Surrogate-model predictions

| formula | theory | remark | result |
|---|---|---|---|
| Pm-3m lanthanum tristannide (100) covered by Fm-3m iridium (111) | ML-r2SCAN+rVV10 | - | work per unit area to separate the interface into two free surfaces 3.39 J/m² |
| Cmce FeSi2(110) on P-3m1 Tm2O2S(0001) | ML-r2SCAN+rVV10 | - | work per unit area to separate the interface into two free surfaces 1.82 J/m² |
| P6/mmm tantalum diboride (0001) covered by I4/mmm La2BiO2 (103) | ML-r2SCAN+rVV10 | - | work per unit area to separate the interface into two free surfaces 2.12 J/m² |
| Fm-3m ZrN(100) on Pmn21 Cu2HgSiS4(110) | ML-r2SCAN+rVV10 | this method failed a lab check: work of separation | work per unit area to separate the interface into two free surfaces 1.19 J/m² |
| P-4m2 InGaSb2 (001) [zincblende (100)] covered by I41/amd dimolybdenum nitride (101) | ML-r2SCAN+rVV10 | this method failed a lab check: work of separation | work per unit area to separate the interface into two free surfaces 3.06 J/m² |
| P21/m zirconium tritelluride (10-1) covered by P4/mcc niobium tetratelluride (110) | ML-r2SCAN+rVV10 | - | work per unit area to separate the interface into two free surfaces 0.29 J/m² |
| P42/mnm titanium dioxide (110) covered by P63/mmc Mo2GaC (10-10) | ML-r2SCAN+rVV10 | this method failed a lab check: work of separation | work per unit area to separate the interface into two free surfaces 1.17 J/m² |
| P4/nmm PaAs2 (001) covered by Pm-3m TiIr3 (111) | ML-r2SCAN+rVV10 | - | work per unit area to separate the interface into two free surfaces 3.29 J/m² |
| film of CuZn (110) on TaN-terminated tantalum nitride (11−21) (ε-TaN type) | ML-r2SCAN+rVV10 | this method has passed no lab check, and failed one on pairs that react | reversible work per unit area to separate the interface into two free surfaces 2.47 J/m² |
| Fm-3m calcium fluoride (111) covered by P63/mmc gallium selenide (0001) | ML-r2SCAN+rVV10 | - | work per unit area to separate the interface into two free surfaces 0.32 J/m² |
| Ti(0001) on ZnF2(110) (rutile structure) | ML-r2SCAN+rVV10 | this method failed a lab check: a work of adhesion's change between two substrates | reversible work per unit area to separate the interface into two free surfaces 2.33 J/m² |
| Mg(0001) on TaSi2(10−11) (C40 structure) | ML-r2SCAN+rVV10 | this method has passed no lab check, and failed one on pairs that react | reversible work per unit area to separate the interface into two free surfaces 1.91 J/m² |